Note: every value here is a machine-learned estimate of the named method's result; none was calculated or measured. Some random noise has been added.

The estimated r2SCAN value of the relaxed separation work (lower of the values for leaving the impurity on the film or on the substrate) for Ir(001)/zircon-type ZrSiO4(100) with 3.4 H atoms per square nanometre between film and substrate (remark: not checked against measurements) is 0.4 J/m2.
In estimated r2SCAN, the relaxed film-substrate work of separation associated with the Au(111)-on-B-ended aluminium diboride-type NbB2(0001) interface carrying a sheet density of 6.0e14 S atoms per cm² (remark: not checked against measurements) is 0.1 J/m2.
According to estimated r2SCAN, the relaxed separation energy per unit area for In(101) on tetragonal zirconia-type ZrO2(101) with a sheet density of 6.2e14 Al atoms per cm² trapped beneath the film (remark: not checked against measurements) equals about 0.89 J/m2.
The estimated r2SCAN number for the interfacial work of separation of Sn(100) on LiTaO3(11-20) (lithium niobate structure) with Si at 2.5 atoms per nm² between them (remark: not checked against measurements) is about 0.4 J/m².
The value we adopt for the estimated r2SCAN interfacial work of separation (both surfaces relaxed, impurity retained by the one that binds it more strongly) of the Nb(110)/TiO2-ended cubic perovskite-type BaTiO3(001) interface with 12.6 S atoms per square nanometre (remark: not checked against measurements) is about 0.2 J/m2.
